Values estimated by a neural network for possibly hypothetical materials

| formula | space group | system | method | remark | result |
|---|---|---|---|---|---|
| orthorhombic Y2Al5Ag5Rh4 | F222 | - | ML-r2SCAN | - | plasma frequency 3.66 eV |
| ZnF2(110)/NiAl(110) interface | - | - | ML-r²SCAN+rVV10 with HSE06 band edges | - | electron barrier 1.21 eV |
| In0.8125Al0.1875As/Hg0.625Mg0.375Se0.75Te0.25 on InP(001) | - | - | ML-HSE06+SOC | this method failed a lab check | hole barrier from the first layer into the second 0.20 eV |
| Rb4NiO3 | Imm2 | (101) surface | ML-r2SCAN | - | ionization energy 1.60 eV |